Rough figures, taken from calculations and perturbed at random.

The approximate HSE06 value of the segregation energy from bulk Ge for GaAs on Ge(001) with Tl incorporated on Ge sites at the interface (incorporated dose: 1.55x10^14 at/cm2) is about -0.6 eV.
Note on C incorporated on the N sublattice adjacent to C incorporated on the N sublattice in wurtzite aluminium nitride (remark: C_N–C_N(+4) may not be converged): pair binding energy for C_N[+] + C_N[3+] -> (C_N–C_N)[4+] (energy cost of separating the pair) with approximate PBE0 is about 3.66 eV.
In the case of the O impurity in Co at T = 750 K, the minimum segregation energy from approximate r2SCAN is -1.17 eV.
The segregation energy from bulk Si for Br in an interfacial interstitial site of the Si-on-Si0.75Ge0.25(001) heterostructure (incorporated dose: 1.66x10^14 at/cm2) (remark: the alloy is an ordered stand-in), according to approximate HSE06, is -0.03 eV.
For a Cu interstitial defect adjacent to Sn incorporated on the Hf sublattice in monoclinic hafnium dioxide, we find the approximate r2SCAN metastable (0/+) thermodynamic transition level above the valence band edge to be about 3.03 eV.
For the rhombohedral Al2O3(01-12)/trigonal SiO2(01-11) heterointerface, the VBM of Al2O3 relative to SiO2 expected from approximate r2SCAN+rVV10 with HSE06 band edges is 0.18 eV.
[approximate r2SCAN] The shift of the VBO and CBO (In0.5Al0.5As − InP) for N in place of As or P at the interface of In0.5Al0.5As on InP(001) (1.43×10¹⁴ per cm²) is about 0.0 eV.
Modelling a Cu interstitial defect adjacent to Ba incorporated on the Hf sublattice in monoclinic hafnium dioxide with approximate PBE0, one finds that the pair binding energy for Ba_Hf[2-] + Cu_i[-] -> (Ba_Hf–Cu_i)[3-] (energy cost of separating the pair) is about -0.1 eV.
